# Estimates from a network trained on simulations

We ran ML-r2SCAN+rVV10 on amorphous Ba41Sr30Hf21Ni8 oxynitride with 39% N (remark: a learned potential made the glass) and found that its density is 5.83 g/cm³.